Estimated by a model fitted to DFT

Compound, System, Theory, Association energy for Fe_i(+2) + Na_i(+1) → Fe_i–Na_i(+3) [eV]
monoclinic HfO2, complex of an extra Na atom between lattice sites and a single Fe interstitial at nearest-neighbour separation, ML-predicted HSE06, -0.24